None of the values below was calculated or measured; each is a machine-learned estimate of what the named method would yield. Some random noise has been added.

The ML-HSE06 functional places the Eb for neutral defects (positive if bound) for Mg-site Al next to Mg-site Ga in B1 magnesium oxide at 0.6 eV.
Within the ML-r²SCAN approximation, the solute segregation energy (energy with the dopant at its preferred interface site less that with it in the semiconductor) for gallium on a host lattice site placed at the K (bcc)-on-Si(111) interface (remark: an idealized interface) takes the value -0.3 eV.
For Au(111) deposited over zirconium at a coverage of 3/4 ML on SrO(001) (rock salt type) (remark: this method failed a lab check: a work of adhesion's change between two substrates), the ML-r2SCAN+rVV10 relaxed adhesion energy (work per area to split the interface, minimized over which surface keeps the impurity) is 1.78 J m-2.
The predicted film-substrate work of separation (including relaxation, with the impurity remaining on the surface where it is more stable) for CaO(110) (rock salt type) covered first with 5.3 atoms of zirconium per square nanometre and then with Cd(0001) (remark: not checked against measurements), using ML-r²SCAN, is 1.9 J m-2.
For reference, the ML-HSE06 E$_b$ (neutral defects, positive if bound) for a vanadium-for-silicon substitution next to a barium-for-silicon substitution in zinc blende Si$_{0.5}$Ge$_{0.5}$ (F-43m, cubic, ordered alloy structure) is 1.46 eV.
ML-HSE06 predicts the E_bind (neutral defects, positive if bound) for Sn_{Mo}–W_{Mo} in 2H-MoS2 (P63/mmc) to be 0.4 eV.
For the Co(0001)/Y2SiO5(001) (X2 oxyorthosilicate type) boundary decorated with 1.2e15 atoms/cm² of boron (remark: not checked against measurements), the interfacial work of separation (both surfaces relaxed, impurity retained by the one that binds it more strongly) at the ML-r²SCAN level of theory is 1.61 J m-2.
Question: For a vacancy of Sb next to W on Ga's site in zinc-blende GaSb (F-43m), what is the binding energy of the complex for neutral defects (isolated defects minus complex) in ML-HSE06? Answer: about 1.0 eV.
This section concerns the Al(001)/TaSi2(0001) (C40 type) stack with sulfur at a coverage of 2/3 ML between the layers (remark: this method has passed no lab check, and failed one on pairs that react), whose work of separation in ML-r2SCAN+rVV10 is 1.1 J m-2.
The short answer is that the ML-r²SCAN interface segregation energy (referenced to the dopant inside the semiconductor, negative if the best interface site attracts it) for substitutional germanium on the Si site at the plane of contact between Ta5Si3 and Si(111) (remark: an idealized interface) is 0.1 eV.
Property: pair binding energy (positive if bound) for neutral defects; system: a Hf_{i}-Hf_{i} pair in zinc-blende Si0.5Ge0.5 (ordered arrangement of the alloy atoms); ML-HSE06 value: about 1.6 eV.
For an interstitial Ta atom neighboring a vacancy on the O sublattice ($\mathrm{Ta_{i}}$–$\mathrm{V_{O}}$) in quartz-type GeO$_2$, we find the ML-HSE06 complex binding energy (neutral defects, positive = bound) to be 1.14 eV.
Density functional theory with ML-HSE06 puts the E_b (positive if bound) for neutral pair from neutral constituents for the C-Cu pair (C_{As}–Cuᵢ) in zinc-blende gallium monoarsenide (F4̄3m) at about 1.0 eV.
Within the ML-HSE06 approximation, the pair binding energy (energy released on pairing) for neutral defects for a nearest-neighbor C_{i}–Se_{F} pair in cubic CaF2 (Fm-3m) takes the value 3.1 eV.
For a system consisting of interstitial H next to interstitial Hf in rutile GeO2 (P42/mnm), the ML-HSE06 binding energy (neutral defects, energy released on pairing) is about -0.1 eV.
Within the ML-r²SCAN approximation, the minimum segregation energy (interface minus semiconductor interior, at the most favourable site) for beryllium occupying one Si site at the junction of Mo3Ge and Si(110) (remark: an idealized interface) takes the value -1.7 eV.
System: an interface between Bi and Si(111) containing one zinc atom in an interstitial position (remark: an idealized interface); functional: ML-r²SCAN; interface segregation energy (referenced to the dopant inside the semiconductor, negative if the best interface site attracts it): about -2.03 eV.
Q: What is the ML-HSE06 pair binding energy (neutral pair from neutral constituents, > 0 is attractive) for a Na substitutional on Si adjacent to a Cr substitutional on Ge in zinc-blende Si0.5Ge0.5 (F-43m, #216, an ordered alloy)? A: 2.0 eV.
